| crystal | symmetry | functional | static index of refraction (electronic only) |
|---|---|---|---|
| CrMn3Co4S8 | #81 | ML-r2SCAN shifted to the HSE06 gap | 2.83 |